Approximate values from a learned model for real and hypothetical materials

With ML-r²SCAN with hybrid band edges, we obtain for a-Si<sub>0.6</sub>Al<sub>0.4</sub>N<sub>1.2</sub> in contact with Si (remark: a learned potential made the glass; this method failed a lab check) an electron injection barrier of 1.34 eV.
With ML-r²SCAN with hybrid band edges, we obtain for a-Hf<sub>0.6</sub>Si<sub>0.4</sub>O<sub>1.22</sub>N<sub>0.52</sub> in contact with InP (remark: a learned potential made the glass; this method failed a lab check) an electron injection barrier of 2.59 eV.
Calculations on a-AlTaO<sub>4</sub> in contact with Si with ML-r²SCAN with hybrid band edges (remark: a learned potential made the glass; this method failed a lab check) yield an electron injection barrier of 0.90 eV.
With ML-r²SCAN with hybrid band edges, we obtain for a-Sc<sub>0.6</sub>N<sub>0.4</sub>O<sub>1.9</sub> in contact with GaN (remark: a learned potential made the glass; this method failed a lab check) an electron injection barrier of 1.84 eV.
With ML-r²SCAN with hybrid band edges, we obtain for amorphous Ga0.9Be0.1O1.45 on 4H-SiC (remark: a learned potential made the glass; this method failed a lab check) an electron injection barrier of -0.88 eV.
Calculations on a-Ba<sub>0.6</sub>Zr<sub>0.4</sub>O<sub>1.4</sub> in contact with 1L MoSe<sub>2</sub> with ML-r²SCAN with hybrid band edges (remark: a learned potential made the glass; this method failed a lab check) yield an electron injection barrier of 3.11 eV.
With ML-r²SCAN with hybrid band edges, we obtain for a-BYO<sub>3</sub> in contact with GaN (remark: a learned potential made the glass; this method failed a lab check) an electron injection barrier of 2.71 eV.
Calculations on amorphous Ti0.9Lu0.1O1.95 on GaN with ML-r²SCAN with hybrid band edges (remark: a learned potential made the glass; this method failed a lab check) yield an electron injection barrier of 0.64 eV.
Calculations on a-B<sub>0.8</sub>Sr<sub>0.2</sub>O<sub>1.4</sub> in contact with Si with ML-r²SCAN with hybrid band edges (remark: a learned potential made the glass; this method failed a lab check) yield an electron injection barrier of 2.61 eV.
With ML-r²SCAN with hybrid band edges, we obtain for amorphous Al0.6Nb0.4O1.9 on Si (remark: a learned potential made the glass; this method failed a lab check) an electron injection barrier of 0.55 eV.
With ML-r²SCAN with hybrid band edges, we obtain for a-Si<sub>0.7</sub>Tb<sub>0.3</sub>O<sub>1.13</sub>N<sub>0.48</sub> in contact with 4H-SiC (remark: a learned potential made the glass; this method failed a lab check; 4f levels left out) an electron injection barrier of 1.75 eV.
Calculations on amorphous Zr0.6Sc0.4O1.8 on monolayer WSe2 with ML-r²SCAN with hybrid band edges (remark: a learned potential made the glass; this method failed a lab check) yield an electron injection barrier of 1.45 eV.